# Approximate values from a learned model for known or invented materials (not calculations)

ML-hybrid DFT (HSE06) gives YIO4 (I41/a) an electronic permittivity of 4.13.

ML-PBE0 predicts that Ca3SnTi2Si3O15 (C2/c, No. 15) has an electronic permittivity of 3.44.

ML-hybrid DFT (HSE06) gives Ca3SrZn4O12 (Pmm2) an electronic permittivity of 3.96.

ML-DFT (r2SCAN) gives Sr4Ga6O13 (I-43m, No. 217) an electronic permittivity of 2.86.

ML-r2SCAN+U and PBEsol+U gives LaCoO3 (C2/c, No. 15) an electronic permittivity of 8.8.

ML-hybrid DFT (HSE06) predicts that Ce2SF4 (I4/mmm, No. 139) has an electronic permittivity of 3.61.

ML-hybrid DFT (HSE06) predicts that SrLaYO4 (Pnma, No. 62) has an electronic permittivity of 3.75.

ML-r2SCAN and r2SCAN+rVV10 predicts that Ba3Ge3Au4Se10 (P31m, No. 157) has an electronic permittivity of 7.23.

ML-DFT (r2SCAN) predicts that LiGaS (F-43m) has an electronic permittivity by r2SCAN of 8.3.

ML-DFT (r2SCAN) gives HgMgTe2 (I-42d) an electronic permittivity by r2SCAN of 7.64.

ML-hybrid DFT (HSE06) predicts that Na6TeO6 (R-3, No. 148) has an electronic permittivity of 2.69.

ML-DFT (r2SCAN) gives Bi7V8ReO32 (P1, No. 1) an electronic permittivity of 5.95.

ML-PBE0 predicts that Cs2Tm2W2SiO12 (P212121, No. 19) has an electronic permittivity of 3.06.

ML-HSEsol gives Na2VCdSnAs4 (C2, No. 5) an electronic permittivity of 10.2.

ML-PBEsol+U gives Ca3Cu2O5 (Immm) an electronic permittivity of 6.91.

ML-hybrid DFT (HSE06) gives CaHfV2O8 (C2/m, No. 12) an electronic permittivity of 3.53.